Estimates for ideal, clean interfaces

Compound  Functional  Remark  Work of separation [J/m²]
fcc Pt(110)/hexagonal Mg(0001) stack  estimated r2SCAN+rVV10  -  4.3
hexagonal TaB2(10-11)/cubic CuI(110) stack  estimated r2SCAN+rVV10  this method failed a lab check: work of separation  0.98
P63/mmc Hf2S(0001) on P41212 SiO2(101)  estimated r2SCAN+rVV10  this method failed a lab check: work of separation  3.04
hexagonal MnBi(10-10)/face-centered cubic Ag(110) stack  estimated r2SCAN+rVV10  -  1.42
hexagonal Y5Ge3(10-10)/rock-salt InTe(100) stack  estimated r2SCAN+rVV10  -  1.84
C2/c YNbO4(010) on I4/mmm Ba2ZrO4(110)  estimated r2SCAN+rVV10  -  1.35
cubic ZrIr3(111)/tetragonal MnPd(001) stack  estimated r2SCAN+rVV10  -  4.31
trigonal Ta2C(01-11)/hexagonal InN(11-20) stack  estimated r2SCAN+rVV10  this method failed a lab check: work of separation  3.03